# Machine-learning estimates for known or invented materials (not calculations)

ML-r2SCAN+rVV10 gives amorphous Zr83Si11Ta6 oxide (remark: a learned potential made the glass) a density (d) of 5.37 g/cm^3.
ML-DFT (r2SCAN) gives amorphous Fe68P17Zr11Ga4 (remark: a learned potential made the glass) a density (d) of 7.07 g/cm^3.
ML-r2SCAN+rVV10 predicts that amorphous Hf23.2Mg8.7Zr4.3O63.8 (remark: a learned potential made the glass) has a density (d) of 7.93 g/cm^3.
ML-r2SCAN+rVV10 predicts that amorphous Al55In22Ni14Bi9 oxide (remark: a learned potential made the glass) has a density (d) of 4.99 g/cm^3.
ML-r2SCAN+rVV10 gives amorphous Zr18.9Ti12.8Bi2O66.3 (remark: a learned potential made the glass) a density (d) of 5.21 g/cm^3.
ML-r2SCAN+rVV10 gives amorphous Al66Ta17Se17 (remark: a learned potential made the glass) a density (d) of 5.52 g/cm^3.
ML-r2SCAN+rVV10 predicts that amorphous GaGeS (atomic ratio Ga:Ge:S = 16:56:28) (remark: a learned potential made the glass) has a density (d) of 4.47 g/cm^3.
ML-r2SCAN+rVV10 gives amorphous GeSbTeSe (atomic ratio Ge:Sb:Te:Se = 24:23:10:43) (remark: a learned potential made the glass) a density (d) of 5.12 g/cm^3.
ML-r2SCAN+rVV10 predicts that amorphous InGeSe (atomic ratio In:Ge:Se = 42:8:50) (remark: a learned potential made the glass) has a density (d) of 5.71 g/cm^3.
ML-r2SCAN+rVV10 predicts that amorphous La23.7Sr12.9Zr2.9Si2.1O58.4 (remark: a learned potential made the glass) has a density (d) of 5.49 g/cm^3.
ML-r2SCAN+rVV10 predicts that amorphous P13.2Si12.3Y6.8O67.7 (remark: a learned potential made the glass) has a density (d) of 2.95 g/cm^3.
ML-r2SCAN+rVV10 gives amorphous Ti23.2Ta7.7Y1.3O67.7 (remark: a learned potential made the glass) a density (d) of 5.16 g/cm^3.
ML-DFT (r2SCAN) gives amorphous Fe36Co32B32 (remark: a learned potential made the glass) a density (d) of 7.53 g/cm^3.
ML-r2SCAN+rVV10 gives amorphous Al33.6La6.4O60 (remark: a learned potential made the glass) a density (d) of 3.83 g/cm^3.
ML-r2SCAN+rVV10 gives amorphous Ti20.3Nb6.9Sc3.3Zr2.3O67.3 (remark: a learned potential made the glass) a density (d) of 4.25 g/cm^3.
ML-r2SCAN+rVV10 gives amorphous silicon calcium boron oxynitride (Si0.67Ca0.22B0.11O0.657N0.712) (remark: a learned potential made the glass) a density (d) of 2.73 g/cm^3.
ML-r2SCAN+rVV10 predicts that amorphous Ge35Te47Se18 (remark: a learned potential made the glass) has a density (d) of 5.12 g/cm^3.
ML-r2SCAN+rVV10 gives amorphous GaGeSe (atomic ratio Ga:Ge:Se = 79:6:15) (remark: a learned potential made the glass) a density (d) of 5.40 g/cm^3.
ML-DFT (r2SCAN) gives amorphous Ge89P11 (remark: a learned potential made the glass) a density (d) of 5.10 g/cm^3.
ML-r2SCAN+rVV10 gives amorphous Al40.4Ba1.2O51.3N7 (remark: a learned potential made the glass) a density (d) of 3.25 g/cm^3.
ML-DFT (r2SCAN) predicts that amorphous Si68Ta32 (remark: a learned potential made the glass) has a density (d) of 8.61 g/cm^3.
ML-r2SCAN+rVV10 gives amorphous Si91Y9 oxynitride with 62% N (remark: a learned potential made the glass) a density (d) of 3.09 g/cm^3.
ML-r2SCAN+rVV10 predicts that amorphous Ge48As29Se23 (remark: a learned potential made the glass) has a density (d) of 4.94 g/cm^3.
ML-r2SCAN+rVV10 predicts that amorphous Ti19.3Nb10La2.9O67.8 (remark: a learned potential made the glass) has a density (d) of 4.44 g/cm^3.
ML-r2SCAN+rVV10 predicts that amorphous As68Al23Te9 oxide (remark: a learned potential made the glass) has a density (d) of 4.01 g/cm^3.
ML-DFT (r2SCAN) predicts that amorphous CoMoHf (atomic ratio Co:Mo:Hf = 78:11:11) (remark: a learned potential made the glass) has a density (d) of 10.20 g/cm^3.
ML-r2SCAN+rVV10 gives amorphous Si38.8Al2.9O11.1N47.2 (remark: a learned potential made the glass) a density (d) of 2.97 g/cm^3.
ML-r2SCAN+rVV10 gives amorphous InGeTeSe (atomic ratio In:Ge:Te:Se = 25:37:32:6) (remark: a learned potential made the glass) a density (d) of 5.74 g/cm^3.
ML-r2SCAN+rVV10 predicts that amorphous Ge22S69Se9 (remark: a learned potential made the glass) has a density (d) of 2.64 g/cm^3.
ML-r2SCAN+rVV10 predicts that amorphous Ti19.7Ta10.8Bi1.3O68.3 (remark: a learned potential made the glass) has a density (d) of 5.71 g/cm^3.
ML-r2SCAN+rVV10 gives amorphous Si21.7Zr11.7O66.7 (remark: a learned potential made the glass) a density (d) of 3.21 g/cm^3.
ML-r2SCAN+rVV10 predicts that amorphous Si67Cr25Ti8 oxynitride with 24% N (remark: a learned potential made the glass) has a density (d) of 3.02 g/cm^3.